These calculated values have been blurred a little, so none is exact

{"compound": "zinc-blende boron nitride", "space_group": "F-43m, No. 216", "system": "interstitial Ni diffusion, +2 charge state, unpaired electrons: 2", "method": "approximate r²SCAN", "E_m (3D) [eV]": 1.49}